Estimates for ideal, clean interfaces

At the ML-r2SCAN+rVV10 level, cubic ZrN (100) deposited on orthorhombic MoGe$_{2}$ (101) shows a work of separation per unit area of 2.4 J m⁻².
According to ML-r2SCAN+rVV10, rhombohedral KHoS$_{2}$ (0001) deposited on cubic RuGe (100) has a work of separation per unit area of 0.4 J m⁻².
At the ML-r2SCAN+rVV10 level, cubic Ge (100) deposited on monoclinic SrGa$_{4}$O$_{7}$ (110) shows a work of separation per unit area of 1.6 J m⁻².
At the ML-r2SCAN+rVV10 level, rhombohedral Bi (0001) deposited on tetragonal Cr$_{5}$B$_{3}$ (112) shows a work of separation per unit area of 2.1 J m⁻².
According to ML-r2SCAN+rVV10, P4/mmm BaNb7O9(001) on P63/mmc Ru(10-10) has a work of separation per unit area of 2.5 J m⁻².
According to ML-r2SCAN+rVV10, Pm-3m NbIr3(111) on R-3m B6O(0001) (remark: this method failed a lab check: work of separation) has a work of separation per unit area of 4.6 J m⁻².
At the ML-r2SCAN+rVV10 level, cubic ZnSe (110) deposited on orthorhombic InI (111) shows a work of separation per unit area of 0.5 J m⁻².
According to ML-r2SCAN+rVV10, Sn (100)/Re-terminated ReB$_{2}$ (0001) (remark: this method has passed no lab check, and failed one on pairs that react) has an interface separation energy of 3.1 J m⁻².